Estimates from a network trained on simulations for real and hypothetical materials (not first-principles results).

[ML-DFT-HSE06] cubic MnBaNaSbO6 in #216: predicted energy band gap = 1.70 eV